Estimated by a model fitted to DFT

wurtzite GaN, Hf_Ga-H_i complex by ML-HSE06 -> binding energy (positive if they attract) (Hf_Ga(+1) + H_i(-1) → Hf_Ga–H_i(0)) 1.19 eV
α-quartz SiO2, Ga on Si's site next to Te on O's site by ML-predicted HSE06 (remark: shallow levels aren't counted) -> +1/0 level, VBM-referenced 2.64 eV
SiGe (space group F-43m), B atom at an interstitial site carrying total charge 0, ordered zinc-blende by ML-predicted HSE06 -> migration enthalpy 0.81 eV
4H-SiC, B_C substitutional defect with the Co interstitial as its nearest neighbour by surrogate HSE06 -> complex binding energy for total charge +1 1.86 eV